Properties predicted by machine learning for real and hypothetical materials:

Ca3InSe4Cl (I4/mcm) / ML-r2SCAN+rVV10 (remark: without LO-TO splitting) / highest Γ-point phonon frequency: 287 cm^-1
ordered Ba0.75Sr0.25S (Cmmm) / ML-r2SCAN+rVV10 (remark: without LO-TO splitting) / highest Γ-point phonon frequency: 234 cm^-1